# Properties predicted by machine learning (not simulated directly)

Within ML-r²SCAN+rVV10, Cu2SnTe3(010) deposited on Cs2P3(111) (remark: this method failed a lab check) is found to have a work of separation (WoS) of 0.43 J/m². Ge5Pt4In [P4/mmm] was studied in ML-DFT-r2SCAN, where its incompressibility equals 128 GPa. Ag7Al2 [P-3m1] was studied in ML-DFT-r2SCAN, where its formation energy equals -0.01 eV/atom. Within ML-DFT-r2SCAN, Y5Pd2Po [I4/mcm] is found to have an incompressibility of 63 GPa. Within an ML model of a dielectric-dependent hybrid + spin-orbit coupling, the SrGe0.5Hf0.5O3/Ba0.5Sr0.5Sn0.5Ti0.5O3 interface, (001) orientation, at the in-plane lattice constant of SrTiO3 (remark: this method failed a lab check) is found to have a conduction band offset ΔE_c (positive if lower in SrHf0.5Ge0.5O3) of -1.62 eV. Within ML-r²SCAN with HSE06 band edges, the ScIr2/6H-SiC(000-1) interface (remark: this method failed a lab check) is found to have a Schottky barrier Φ_n of 0.90 eV. MgAl3In3SiO12 [R-3] (temperature: 300) was studied in ML-DFT-r2SCAN, where its isotropic average of the lattice thermal conductivity tensor at 300 K without isotopic disorder (phonon Boltzmann equation, r2SCAN meta-GGA) equals 9.1 W/m·K. Within ML-r²SCAN+rVV10, the Pb2Ti4O9F2(0 0 1) surface [C2/m] is found to have an E_surf of 0.76 J/m².